Estimates for ideal, clean interfaces

Within ML-estimated r²SCAN+rVV10, monoclinic Ga2O3(100) on ZnSnP2(101) is found to have an ideal work of separation (W_sep) of 0.6 J/m². the Os(0001)/CoSi(001) (FeSi structure) interface was studied in ML-estimated r²SCAN+rVV10 (remark: this method has passed no lab check, and failed one on pairs that react), where its separation work equals 4.3 J/m². hexagonal NbN(10-10) on CuPN2(101) was studied in ML-estimated r²SCAN+rVV10 (remark: this method failed a lab check: work of separation), where its ideal work of separation (W_sep) equals 1.7 J/m². Within ML-estimated r²SCAN+rVV10, LaRh2(111) on PtCoO2(0001) is found to have an ideal work of separation (W_sep) of 4.4 J/m². Within ML-estimated r²SCAN+rVV10, P63/mmc ZrNi3(10-10) on Fm-3m Cu(110) is found to have an ideal work of separation (W_sep) of 3.7 J/m². Within ML-estimated r²SCAN+rVV10, P4/mmm NbIr(101) on C2/m Nb6C5(11-1) is found to have an ideal work of separation (W_sep) of 3.6 J/m². SrS2(112) on SiSe2(110) was studied in ML-estimated r²SCAN+rVV10, where its ideal work of separation (W_sep) equals 0.3 J/m². Within ML-estimated r²SCAN+rVV10, Fe(100) on ZrSi2(010) is found to have an ideal work of separation (W_sep) of 4.4 J/m². Within ML-estimated r²SCAN+rVV10, IrO2(100) on YN(100) (remark: this method failed a lab check: work of separation) is found to have an ideal work of separation (W_sep) of 1.7 J/m². Within ML-estimated r²SCAN+rVV10, Pm-3m NbIr3(110) on C2 Ni5Ge3(110) is found to have an ideal work of separation (W_sep) of 4.3 J/m². Ti2O(01-11) on Cu(111) was studied in ML-estimated r²SCAN+rVV10, where its ideal work of separation (W_sep) equals 3.1 J/m². BaAg5(10-10) on Hf(10-10) was studied in ML-estimated r²SCAN+rVV10, where its ideal work of separation (W_sep) equals 2.6 J/m².